Machine-learning estimates, not calculations

## hexagonal WC(11-20) on cubic RbBr(100)
estimated r²SCAN+rVV10 results
remark: this method failed a lab check: work of separation
work of separation: 0.7 J m-2